Mg2SrP2 (P-3m1, No. 164); ML-r²SCAN+rVV10 and r²SCAN; band strength A of the most intense IR absorption: 1406 km/mol
PaLi2F7 (C2/c, No. 15); ML-r²SCAN; band strength A of the most intense IR absorption: 598 km/mol
MgSrO2 (Pnma, No. 62); ML-r²SCAN; band strength A of the most intense IR absorption: 473 km/mol
YLaO3 (Cm, No. 8); ML-r²SCAN; band strength A of the most intense IR absorption: 676 km/mol